Estimates, from a fitted model

Each compound, then its ML-estimated static dielectric constant ε(0)
orthorhombic DyO₆SiTa (Pnma) | 18.7
Ho₂OSe₂ | 18.0
CsCd0.9Zn0.1P3O9 | 6.3
Mo₃O₁₂TeTl₂ | 24.8
RbHTeO4 | 8.0
Na4TaN3 | 10.2
orthorhombic AlO₆Sm₃ (Cmc2₁) | 14.7
EuO₆SnTa | 20.7
Nb₄O₁₁Sr | 54
Sr(BrO3)2 | 6.9
cubic Na₀.₉₅Rb₀.₀₅F (Fm3̄m) | 5.2
BaMo₃O₁₈Ta₂W₃ | 20.5
Fe₄Mg₂Nd₂S₁₁ | 19.6
BrCuF | 6.4
B₂O₁₁Sc₄Zn₂ | 14.4
Ho0.9Ba2Ce0.018NbAu0.1O6.04 | 36.9
Ge₀.₅Ti₀.₅O₂ | 33.3
Bi₈GeSi₉Te₃₁ | 34.8
Br₁₀Mn₃Rb₄ | 7.2
orthorhombic Ba₄NdO₈Sb (Cmmm) | 21.6
H₂O₂₂Si₃Te₆Zn₃ | 10.8
O₅Ta₄ | 29.5
Ca₃LaO₁₂Ta₃ | 31.0
CaLa₂O₆Sn | 19.8